crystal & space group & method & remark & result \\
\hline
Cs$_4$Ca$_2$MgNiAs$_4$ & R-3m & ML-r2SCAN+rVV10 & - & shear modulus 11.4 GPa \\
Sr$_{20}$Fe$_2$O$_{13}$ & P6$_3$cm & ML-HSE06 & - & formation energy -1.99 eV per atom \\
rhombohedral InGaZnO$_4$(11-20) with a hexagonal Pd$_2$Ge(10-10) overlayer & - & ML-r2SCAN+rVV10 with HSE06 band edges & this method failed a lab check & electron barrier 0.34 eV \\
melt-quenched amorphous Co$_{67}$Hf$_{17}$Ni$_{16}$ & - & ML-r²SCAN & a learned potential made the glass & density 10.59 g/cm³ \\